Li3PrS3 in R-3, Pr_i center / ML-r2SCAN with HSE06 band edges (remark: further charges may be stable; 4f levels left out) / (0/+) donor level above the valence band 3.29 eV
Ca$_5$CdO$_6$ in C2/m, V$_\text{O}$ center / ML-r2SCAN with HSE06 band edges (remark: further charges may be stable) / (0/+) donor level above the valence band 2.98 eV
MgHgTe$_2$ in I-42d, La$_\text{Hg}$ center / ML-HSE06 (remark: further charges may be stable) / (0/+) donor level above the valence band 1.62 eV
BiScIn$_2$S$_6$ in P2$_1$/m, S$_\text{Sc}$ center / ML-HSE06 (remark: further charges may be stable) / (0/+) donor level above the valence band 1.02 eV
Ca$_2$PdO$_4$ in Pbam, Tb$_\text{Ca}$ center / ML-r2SCAN with HSE06 band edges (remark: further charges may be stable; 4f levels left out) / (0/+) donor level above the valence band 1.71 eV
InSbS4 in P21/c, interstitial Sb / ML-HSE06 (remark: further charges may be stable) / (0/+) donor level above the valence band 1.43 eV
CdInAsS in R3m, V$_\text{In}$ center / ML-HSE06 (remark: further charges may be stable) / (0/+) donor level above the valence band 0.83 eV
Si2(CN2)N2 in Aea2, S on N's site / ML-r2SCAN with HSE06 band edges (remark: further charges may be stable) / (0/+) donor level above the valence band 2.72 eV
Al$_2$Ge$_2$O$_7$ in C2/c, Co$_\text{Al}$ center / ML-r2SCAN with HSE06 band edges (remark: further charges may be stable) / (0/+) donor level above the valence band 1.27 eV
Mg$_3$ZnO$_4$ in Pm-3m, Pd$_\text{O}$ center / ML-HSE06 (remark: further charges may be stable) / (0/+) donor level above the valence band 1.83 eV
GaY$_3$N$_4$ in Pmn2$_1$, N$_\text{Ga}$ center / ML-r2SCAN with HSE06 band edges (remark: further charges may be stable) / (0/+) donor level above the valence band 1.15 eV
CsZn2GaSe4 in I-42m, Ba_Cs center / ML-r2SCAN with HSE06 band edges (remark: further charges may be stable) / (0/+) donor level above the valence band 2.53 eV